Surrogate-model predictions

We ran estimated r²SCAN+rVV10 on an orthorhombic ZrTe5(010)/β-BaO2H2(001) stack (remark: this method failed a lab check: work of separation) and found that its work of separation per unit area is 0.29 J m⁻².
We ran estimated r²SCAN+rVV10 on a CrB-type TaB(001)/cubic NbO(100) stack and found that its work of separation per unit area is 4.23 J m⁻².
We ran estimated r²SCAN+rVV10 on an α-Ga(111)/γ-Sr2GeSe4(010) stack (remark: this method failed a lab check: work of separation) and found that its work of separation per unit area is 0.71 J m⁻².
When a rhombohedral CaCN2(01-12)/tetragonal Cu2CdSnS4(001) stack is calculated with estimated r²SCAN+rVV10, the work of separation per unit area is 0.55 J m⁻².
We ran estimated r²SCAN+rVV10 on a wurtzite-derived Zn2PN3(100)/monoclinic ZrSe3(001) stack and found that its work of separation per unit area is 0.45 J m⁻².
We ran estimated r²SCAN+rVV10 on a body-centered cubic W(100)/orthorhombic Fe3Al2Si4(021) stack and found that its work of separation per unit area is 4.73 J m⁻².
When Fm-3m SrO(100) on Fm-3m Cs2ZrCl6(100) is calculated with estimated r²SCAN+rVV10, the work of separation per unit area is 0.22 J m⁻².
We ran estimated r²SCAN+rVV10 on Fm-3m Pd(111) on I4/mmm Y2BiO2(101) and found that its work of separation per unit area is 2.04 J m⁻².